Surrogate-model predictions

Task: estimate the ML-r²SCAN+rVV10 result for P212121 germanium difluoride (100) on top of Fm-3m sodium chloride (100).
Answer: work of separation 0.2 J/m²

Q: What does ML-r²SCAN+rVV10 give for Pnma Ru2Si(100) on top of P6422 tantalum disilicide (0001)?
A: The work of separation is 5.3 J/m².

Q: What does ML-r²SCAN+rVV10 give for Ibam silicon diselenide (010) on top of Pm-3m barium zirconate (100)?
A: The work of separation is 0.4 J/m².

Task: estimate the ML-r²SCAN+rVV10 result for R-3m GST124(0001) on top of P-3m1 CaO2H2(0001).
Answer: work of separation 0.2 J/m²